Estimates, from a fitted model

Columns: ML-estimated energy of formation [eV/at.]; ML-estimated volume per atom [Å³]; ML-estimated Debye temperature [kelvins]; ML-estimated melting point T_m [kelvin]; ML-estimated linear expansion coefficient [ppm/°C]
Cs2AgSbCl5.98I0.02: -1.49, 31.1, 170, 755, 25.3
Ag0.9Ge0.1: 0.02, 17.02, 200, 1000, 21.0
ScSBr: -2.12, 25.3, 240, 1442, 17.0
Pr4Tm6Sn6O27: -3.13, 13.26, 440, 2150, 8.7
K2SnF6: -2.98, 15.23, 260, 979, 28.7
MnPtBi3: -0.20, 25.6, 110, 814, 15.0
GaBrO: -1.71, 20.9, 230, 998, 16.1
MnH4NO4: -0.87, 9.44, 330, 547, 24.4